Neural-network predictions.

Q: What does ML-r²SCAN give for AgGaSn (space group F-43m)?
A: The predicted band gap is 0.00 eV.